Surrogate-model predictions

Formula; Space group; System; Functional; Remark; Result
alpha-GaN; -; nearest-neighbour configuration of substitutional W on the Ga site and Sr at a site normally held by Ga; estimated HSE06; shallow levels aren't counted; transition level above valence band (+2/+1) 1.72 eV
ferroelectric orthorhombic HfO2; -; complex of P on the Hf site and Si at a Hf site; ML-estimated HSE06; shallow levels aren't counted; transition level above valence band (+1/-1) 4.22 eV
cubic Sc2O3; Ia-3; nearest-neighbor pair of Sn on the Sc site and substitutional Be on the Sc sublattice; ML-HSE06; shallow levels aren't counted; +2/+1 level relative to the VBM 0.65 eV
α-Al2O3; -; Zr substituting for Al directly beside an extra Ni atom between lattice sites; ML-estimated HSE06; shallow levels aren't counted; +1/0 charge-state transition energy above the VBM 5.89 eV